Machine-learning estimates, not calculations

| crystal | method | remark | work of separation [J/m²] |
|---|---|---|---|
| Ag(001) on a baddeleyite-type HfO2(−111) substrate | surrogate r2SCAN+rVV10 | this method failed a lab check: a work of adhesion's change between two substrates | 0.82 |
| film of cubic Co2MnSi(211) on tetragonal FeNi(001) | surrogate r2SCAN+rVV10 | - | 4.37 |